# Approximate values from a learned model for real and hypothetical materials

Within ML-r2SCAN+rVV10, R-3m CdCl2(0001) on P4/mmm TiAl(101) (remark: this method failed a lab check) is found to have a work of separation of 0.63 J/m².
Within ML-DFT-r2SCAN, a neutral Ga vacancy defect in CaPdGa₅ (P4/mmm, tetragonal) (Ga-rich chemical potentials) is found to have a ΔEf of 0.57 eV.
Within ML-r2SCAN+rVV10, amorphous Ge58Se31As11 (remark: a learned potential made the glass) is found to have a mass density (ρ) of 4.93 g/cm³.
a-SiO₂ with a cobalt monoantimonide overlayer was studied in ML-DFT-r2SCAN (remark: a learned potential made the glass; this method failed a lab check), where its metal gate effective work function equals 4.58 eV.
X1 oxyorthosilicate-type lanthanum oxyorthosilicate (1̄01) with a bismuth(0001) overlayer was studied in ML-r2SCAN+rVV10 with HSE06 band edges, where its n-type Schottky barrier height equals 3.26 eV.
Within ML-HSE06+SOC, Al0.5625Ga0.4375As0.75P0.25/GaAs on Ge(110) (remark: this method failed a lab check) is found to have a conduction band offset of GaAs with respect to Al₀.₅₆₂₅Ga₀.₄₃₇₅As₀.₇₅P₀.₂₅ of -0.25 eV.
melt-quenched amorphous As-Se-Sb-Si-Te (36 at.% Se, 11 at.% Sb, 6 at.% Si and 5 at.% Te, balance As) was studied in an ML model of a learned potential, where its mass density (ρ) equals 4.46 g/cm³.
One antimony and one silicon atom with their lattice sites swapped in SbSiS₃ (R3̄, rhombohedral) (charge: 0) was studied in ML-r2SCAN+rVV10, where its site-exchange energy for two neighboring atoms equals 1.98 eV.
O replacing Sb in La₃SbS₆ (Cmc2₁, orthorhombic) was studied in ML-r2SCAN+rVV10 with HSE06 band edges (remark: further charges may be stable), where its (-1/0) defect level above the top of the valence band equals 0.65 eV.
Within ML-DFT-HSE06, SrCr(PO₄)₂ (C2/m, monoclinic) is found to have an estimated VBM–CBM gap of 1.69 eV.
ScPdZn11 (C2/m) was studied in ML-DFT-r2SCAN, where its bulk modulus B equals 105 GPa.
amorphous In43Ga28Zn21Si8 oxide was studied in ML-DFT-r2SCAN (remark: a learned potential made the glass), where its static dielectric constant equals 13.2.
Dy5Ge3B (R3) was studied in ML-DFT-r2SCAN, where its free-carrier plasma frequency equals 1.60 eV.
A (001)-oriented surface of BaSr₃Au₄Ir₄ (C2/m, monoclinic) was studied in ML-r2SCAN+rVV10, where its γ_surf equals 0.79 J/m².
Cs₂Bi₂W₂SiO₁₂ (P2₁2₁2₁, orthorhombic) was studied in ML-PBE0, where its ε∞ equals 3.31.
HfW₂(110) deposited on lithium oxide (111) was studied in ML-r2SCAN+rVV10 (remark: this method failed a lab check), where its work of separation equals 1.50 J/m².
In0.0625Al0.875Ga0.0625As/Si0.5Ge0.5 on Si0.25Ge0.75(001) was studied in ML-HSE06+SOC (remark: this method failed a lab check), where its conduction band offset of Si₀.₅Ge₀.₅ with respect to In₀.₀₆₂₅Al₀.₈₇₅Ga₀.₀₆₂₅As equals -0.22 eV.
A (12̄1)-oriented surface of NaCa₂Si₃O₈(OH) (P1̄, triclinic) was studied in ML-DFT-r2SCAN, where its γ_surf equals 0.83 J/m².
MnInF5 (Pbam) was studied in ML-r2SCAN+U (remark: without LO-TO splitting), where its ω_max(Γ) equals 567 cm^-1.
nickel(II) sulfide (112̄0) on a CaPtO₃(011) substrate, lattice match 2 was studied in ML-r2SCAN+rVV10 with HSE06 band edges (remark: this method failed a lab check), where its n-type Schottky barrier height equals 1.72 eV.
Within ML-DFT-r2SCAN, a (101̄)-oriented surface of BaAgMnSe₃ (P2₁/m, monoclinic) is found to have a γ_surf of 0.35 J/m².
Within ML-DFT-HSE06, Rb₂PbUTe₄ (P2/m, monoclinic) is found to have an estimated VBM–CBM gap of 1.55 eV.
Within ML-DFT-r2SCAN, a neutral In vacancy in TiNb6In (Pm-3) (In-rich) is found to have a ΔEf of 3.78 eV.
the interface of germanium with In₀.₃₁₂₅Al₀.₆₈₇₅P, (001) orientation, at the in-plane lattice constant of GaAs₀.₅Sb₀.₅ was studied in ML-HSE06+SOC (remark: this method failed a lab check), where its conduction band offset of In₀.₃₁₂₅Al₀.₆₈₇₅P with respect to Ge equals 0.26 eV.
a-Al₂O₃ with a Sr₃Zn overlayer was studied in ML-DFT-r2SCAN (remark: a learned potential made the glass; this method failed a lab check), where its metal gate effective work function equals 3.26 eV.
RbSmO₂(101̄4) deposited on magnesium hydride (110) was studied in ML-r2SCAN+rVV10 with HSE06 band edges (remark: 4f levels left out), where its valence band offset of RbSmO₂ with respect to MgH₂ equals 0.61 eV.
Within ML-DFT-r2SCAN, Th₂Zr₃Au₄ (P4₁2₁2, tetragonal) is found to have a shear elastic modulus of 34.9 GPa.
Pt3Sn(111) on MoB(110) (α-MoB structure) was studied in ML-r2SCAN+rVV10 (remark: this method failed a lab check), where its work of separation equals 3.32 J/m².
Within ML-r2SCAN+rVV10, TiSb₂S₆ (R3, rhombohedral) is found to have a hole effective mass of 1.08 m_0.
A (101̄0)-oriented surface of Gd₃ZnAlS₇ (P6₃, hexagonal) (from the bulk band edges) was studied in ML-DFT-r2SCAN, where its ionization potential equals 6.01 eV.
A neutral S vacancy defect in BaSr₂S₄ (Cc, monoclinic) (S-rich chemical potentials) was studied in ML-DFT-r2SCAN, where its ΔEf equals 1.07 eV.
Within ML-DFT-r2SCAN, a Sc₅Sn₃/Ga₂AsSb(001) Schottky junction is found to have an interfacial energy of -0.57 J/m².